Calculated results with some random noise added

Within approximate HSE06, vacancy-mediated indium diffusion on the zinc sublattice in zinc oxide (charge state -1) is found to have a migration barrier in the (0 0 1) plane of 1.48 eV.
The Mg_Al-Ge_Al associate in α-alumina (No. 167) was studied in approximate HSE06 (remark: some electrons of Ge_Al–Mg_Al(-4) may be the host's own; some electrons of Ge_Al(-3) may be the host's own), where its binding energy E_b ((Ge_Al–Mg_Al)[-4] from Ge_Al[-3] + Mg_Al[-1], positive = bound) equals -0.93 eV.
The C_Si-Au_Si associate in silicon was studied in approximate HSE06 (remark: at or just beyond a band edge in HSE06), where its (-1/-2) level relative to the valence band maximum equals 0.97 eV.
Li on Ga's site next to interstitial H in wurtzite GaN (P63mc) was studied in approximate HSE06, where its (+1/0) level relative to the valence band maximum equals -0.49 eV.
The Ga_Al-C_N associate in aluminum nitride was studied in approximate HSE06, where its binding energy E_b (E_F = E_v + E_g/2, positive = bound) equals -0.06 eV.
Sc on Hf's site next to W on Hf's site in monoclinic HfO2 (P21/c) was studied in approximate HSE06, where its (0/-1) level relative to the valence band maximum equals 3.29 eV.
Within approximate r2SCAN, N migration by the vacancy mechanism in SiC (F-43m) (3C, on C's site, paired with a vacancy of C, charge +2, unpaired electrons: 1) is found to have a migration barrier for 3D diffusion of 4.86 eV.
Ge on C's site next to a vacancy of C in C (Fd-3m) was studied in approximate HSE06, where its binding energy E_b (neutral pair from neutral constituents, positive = bound) equals 5.92 eV.
Within approximate HSE06, the V_O-In_Sn associate in rutile tin dioxide is found to have a binding energy E_b ((In_Sn–V_O)[+1] from In_Sn[-1] + V_O[+2], positive = bound) of 1.34 eV.
The N_Ge-B_Ge associate in germanium was studied in approximate HSE06, where its binding energy E_b (p-type limit, E_F = E_v, positive = bound) equals 0.33 eV.
Within approximate HSE06, C on O's site next to N on O's site in bixbyite In2O3 (Ia-3) is found to have a binding energy E_b (neutral pair from neutral constituents, positive = bound) of 3.41 eV.
The V_Ga-Te_P associate in gallium phosphide was studied in approximate HSE06 (remark: v_Ga can rearrange into a lower defect), where its binding energy E_b ((Te_P–V_Ga)[+1] from Te_P[+1] + V_Ga[0], positive = bound) equals 0.71 eV.
Within approximate HSE06, the B_Ga-B_Ga associate in gallium arsenide is found to have a binding energy E_b (neutral pair from neutral constituents, positive = bound) of -0.59 eV.
Within approximate HSE06, the Si_Y-Si_Y associate in cubic yttrium oxide (No. 206) is found to have a (+3/+2) level's depth below the conduction band minimum of 5.25 eV.
Within approximate r2SCAN, vacancy-mediated silicon diffusion on the cadmium sublattice in cadmium telluride (charge state 0) is found to have a migration barrier for 3D diffusion of 2.33 eV.
Within approximate HSE06, the H_i-Si_Al associate in aluminum arsenide is found to have a binding energy E_b ((Si_Al–H_i)[+2] from Si_Al[+1] + H_i[+1], positive = bound) of 0.01 eV.
The V_O-V_O associate in wurtzite beryllium oxide (No. 186) was studied in approximate HSE06, where its (+2/+1) level relative to the valence band maximum equals 3.96 eV.
Within approximate HSE06, the Si_N-B_Si associate in β-silicon nitride (remark: B_Si–Si_N(0) can rearrange into a lower defect; B_Si–Si_N can rearrange into a lower defect) is found to have a binding energy E_b ((B_Si–Si_N)[0] from B_Si[-1] + Si_N[+1], positive = bound) of 1.58 eV.
Within approximate HSE06, the Si_Hf-P_Si associate in hafnium silicate (No. 141) is found to have a (+1/0) level relative to the valence band maximum of 4.94 eV.
The H_i defect in zircon (ZrSiO4) was studied in approximate HSE06, where its (+1/-1) level relative to the valence band maximum equals 5.11 eV.
Within approximate HSE06, the K_i-B_Si associate in alpha-quartz silica is found to have a binding energy E_b (neutral pair from neutral constituents, positive = bound) of 6.4 eV.
The V_O-N_O associate in A-type lanthanum oxide was studied in approximate HSE06 (remark: a level of N_O–v_O may be missing), where its (+4/+2) level's depth below the conduction band minimum equals 2.9 eV.
The F_S-C_S associate in molybdenite (molybdenum disulfide) (No. 194) was studied in approximate HSE06, where its (-1/-2) level relative to the valence band maximum equals 1.58 eV.
The Si_Ge-F_O associate in rutile germanium dioxide (No. 136) was studied in approximate HSE06, where its binding energy E_b (neutral pair from neutral constituents, positive = bound) equals 0.72 eV.
H migration by the interstitial mechanism in BN (P63/mmc) (hexagonal, charge +1) was studied in approximate HSE06, where its migration barrier in the (0 0 1) plane equals 0.71 eV.
The O_i-Ta_Hf associate in HZO (No. 7) (long-range-ordered alloy) was studied in approximate HSE06 (remark: the host may rearrange around Ta_Hf–O_i(-3)), where its binding energy E_b ((Ta_Hf–O_i)[-3] from Ta_Hf[-1] + O_i[-2], positive = bound) equals 0.23 eV.
Within approximate HSE06, the V_O-Hf_Zr associate in monoclinic zirconia (No. 14) is found to have a binding energy E_b ((Hf_Zr–V_O)[+2] from Hf_Zr[0] + V_O[+2], positive = bound) of -0.3 eV.
In on Ga's site next to a vacancy of Ga in β-Ga2O3 (C2/m) was studied in approximate HSE06 (remark: In_Ga–v_Ga(-3) may not be converged; In_Ga–v_Ga can rearrange into a lower defect; v_Ga can rearrange into a lower defect), where its binding energy E_b (n-type limit, E_F = E_c, positive = bound) equals -0.37 eV.